# Approximate values from a learned model for materials that may not exist

When Ba₂RhH₅ (I4mm) is calculated with ML-r²SCAN, the band gap pressure coefficient is -8 meV/GPa.